amorphous SiCaAlO$_{x}$N$_{y}$ (Si:Ca:Al = 62:21:17, O:N = 69:31)
functional: ML-r2SCAN with HSE06's shift
remark: a learned potential made the glass; this method failed a lab check
predicted Tauc bandgap E$_{g}$: 5.44 eV

monoclinic EuRbSiS$_{4}$ (C2/m)
functional: ML-r2SCAN+rVV10
compression modulus: 27.5 GPa